Machine-learning estimates, not calculations

{"formula": "NiGe(011) deposited on ZnGeN2(100)", "xc": "estimated r²SCAN+rVV10", "remark": "this method failed a lab check: work of separation", "separation work [J/m2]": 2.44}
{"formula": "Pt3Sn(111) in contact with Nb2C(0001)", "xc": "estimated r²SCAN+rVV10", "remark": "this method has passed no lab check, and failed one on pairs that react", "ideal work of separation (W_sep) [J/m2]": 4.78}
{"formula": "Ti2GaC(0001) deposited on Li2Te(111)", "xc": "estimated r²SCAN+rVV10", "remark": "this method failed a lab check: work of separation", "separation work [J/m2]": 1.29}
{"formula": "R-3m MoB2(10-14) on P63/m Si3N4(10-10)", "xc": "estimated r²SCAN+rVV10", "remark": "this method failed a lab check: work of separation", "separation work [J/m2]": 3.11}
{"formula": "TiSb2(110) deposited on V3Si(100)", "xc": "estimated r²SCAN+rVV10", "separation work [J/m2]": 2.66}
{"formula": "Rh(111) deposited on Pt2Si(112)", "xc": "estimated r²SCAN+rVV10", "separation work [J/m2]": 3.78}
{"formula": "Ca(111) in contact with NiSi(210)", "xc": "estimated r²SCAN+rVV10", "remark": "this method has passed no lab check, and failed one on pairs that react", "ideal work of separation (W_sep) [J/m2]": 2.6}
{"formula": "P6/mmm YbSi2(11-21) on I4/mmm In(101)", "xc": "estimated r²SCAN+rVV10", "separation work [J/m2]": 1.16}
{"formula": "W2B(101) deposited on PtSi(101)", "xc": "estimated r²SCAN+rVV10", "separation work [J/m2]": 3.92}
{"formula": "Fm-3m Ag(100) on P63/mmc WSe2(0001)", "xc": "estimated r²SCAN+rVV10", "remark": "this method failed a lab check: work of separation", "separation work [J/m2]": 0.8}
{"formula": "Al(100) deposited on K2PtCl6(100)", "xc": "estimated r²SCAN+rVV10", "remark": "this method failed a lab check: work of separation", "separation work [J/m2]": 0.28}
{"formula": "R-3m NaYS2(10-14) on F-43m GaP(100)", "xc": "estimated r²SCAN+rVV10", "separation work [J/m2]": 0.9}
{"formula": "P-3m1 TiSe2(0001) on P63/mmc Ti2InN(0001)", "xc": "estimated r²SCAN+rVV10", "separation work [J/m2]": 2.7}
{"formula": "BaO(100) deposited on SrP(10-10)", "xc": "estimated r²SCAN+rVV10", "separation work [J/m2]": 0.78}
{"formula": "Al3Sc(111) in contact with rutile-type TiO2(100)", "xc": "estimated r²SCAN+rVV10", "remark": "this method failed a lab check: a work of adhesion's change between two substrates", "ideal work of separation (W_sep) [J/m2]": 1.19}
{"formula": "I4/mmm NbGa3(101) on R-3m KPrO2(10-14)", "xc": "estimated r²SCAN+rVV10", "remark": "this method failed a lab check: work of separation", "separation work [J/m2]": 0.88}
{"formula": "I4/m Ti5Te4(100) on Cmmm BiTi8O7(010)", "xc": "estimated r²SCAN+rVV10", "separation work [J/m2]": 0.63}
{"formula": "Au(111) on Ti-ended Ti2SnC(0001) (211 MAX structure)", "xc": "estimated r²SCAN+rVV10", "remark": "this method has passed no lab check, and failed one on pairs that react", "ideal work of separation (W_sep) [J/m2]": 3.89}
{"formula": "Rh(001) in contact with NaF(001)", "xc": "estimated r²SCAN+rVV10", "remark": "this method failed a lab check: a work of adhesion's change between two substrates", "ideal work of separation (W_sep) [J/m2]": 0.47}
{"formula": "K(110) deposited on Ru(0001)", "xc": "estimated r²SCAN+rVV10", "separation work [J/m2]": 1.21}
{"formula": "Ca3SiO(110) deposited on Al4C3(0001)", "xc": "estimated r²SCAN+rVV10", "separation work [J/m2]": 0.98}
{"formula": "GaSb(110) deposited on Sc2S3(001)", "xc": "estimated r²SCAN+rVV10", "separation work [J/m2]": 0.41}
{"formula": "LaMg3(111) deposited on Na4OI2(001)", "xc": "estimated r²SCAN+rVV10", "remark": "this method failed a lab check: work of separation", "separation work [J/m2]": 0.36}
{"formula": "MoC(10-10) deposited on NbPd3(001)", "xc": "estimated r²SCAN+rVV10", "separation work [J/m2]": 5.25}
{"formula": "TaC(100) deposited on Nb3S4(10-10)", "xc": "estimated r²SCAN+rVV10", "separation work [J/m2]": 1.85}
{"formula": "P21/c Pt5Se4(001) on I41/amd MoB(001)", "xc": "estimated r²SCAN+rVV10", "separation work [J/m2]": 2.03}
{"formula": "CaF2(111) deposited on Ba3As2O8(0001)", "xc": "estimated r²SCAN+rVV10", "separation work [J/m2]": 0.34}
{"formula": "YRh2(110) deposited on Pd7Se2(001)", "xc": "estimated r²SCAN+rVV10", "separation work [J/m2]": 3.4}
{"formula": "Fm-3m NiSi2(110) on R-3m LiPb(11-20)", "xc": "estimated r²SCAN+rVV10", "separation work [J/m2]": 1.13}
{"formula": "Pm-3m ScPt3(110) on I4/mmm ZrAl3(101)", "xc": "estimated r²SCAN+rVV10", "separation work [J/m2]": 4.76}
{"formula": "Mg(0001) in contact with LaInO3(001)", "xc": "estimated r²SCAN+rVV10", "remark": "this method failed a lab check: a work of adhesion's change between two substrates", "ideal work of separation (W_sep) [J/m2]": 2.17}
{"formula": "YZn(111) deposited on TiPtSn(100)", "xc": "estimated r²SCAN+rVV10", "remark": "this method failed a lab check: work of separation", "separation work [J/m2]": 2.58}